cubic MgCu6NiPt4 (space group Fm-3m) by ML-r2SCAN => ΔH_f -0.22 eV atom⁻¹
hexagonal BeFeCoSi3Pt2 (space group P-6m2) by ML-r2SCAN => compression modulus 185 GPa
rhombohedral CuGeAsS (space group R3m) by ML-r2SCAN+rVV10 => compression modulus 80 GPa
Ba0.5Sr0.5Zr0.5Hf0.5O3/BaHf0.75Sn0.25O3 on SrTiO3(001) by an ML model of a dielectric-dependent hybrid + spin-orbit coupling (remark: this method failed a lab check) => E_v(Ba0.5Sr0.5Zr0.5Hf0.5O3) - E_v(BaHf0.75Sn0.25O3) 0.07 eV
triclinic CsSnS3 (space group P-1) by ML-r2SCAN => ε_∞ 4.50
Ni3Sn4 deposited on AlGaAs2(001) by ML-r2SCAN with HSE06 band edges (remark: this method failed a lab check) => n-type Schottky barrier 0.98 eV
S solute in hcp Co at 600 K by ML-r2SCAN => free energy change per solute atom on segregation from the bulk to grain boundaries -0.95 eV
Pnma SrHfO3(010) on P42/mnm TiO2(101) by ML-r2SCAN+rVV10 (remark: this method failed a lab check) => work of separation 1.98 J m⁻²
CsRb3(SeH)2I2 (space group Cc) by ML-r2SCAN+rVV10 => compression modulus 12.0 GPa
cubic double perovskite strontium magnesium tungstate, Sr-on-Mg antisite (Sr_Mg), in the growth that favours it most by ML-r2SCAN with HSE06 band edges (remark: further charges may be stable) => defect formation energy with E_F halfway between the VBM and CBM 2.59 eV
cubic ZnIn3N4 (space group P-43m) by ML-r2SCAN+rVV10 => estimated energy gap 0.00 eV
tetragonal Tb2O2Te(103) covered by α2-Ti3Al(0001) by ML-r2SCAN+rVV10 with HSE06 band edges (remark: this method failed a lab check; 4f levels left out) => n-type Schottky barrier 0.13 eV